Estimates from a network trained on simulations for known or invented materials

With ML-r2SCAN+rVV10 with HSE06 band edges, we obtain for an orthorhombic SrGd2O4(001)/monoclinic SrBi2O4(100) stack (remark: 4f levels left out) a valence band step from SrBi2O4 to SrGd2O4 of -0.21 eV.
With ML-r2SCAN+rVV10 with HSE06 band edges, we obtain for Fm-3m GeTe(100) on Fm-3m LiI(100), fit 2 a valence band step from LiI to GeTe of 1.98 eV.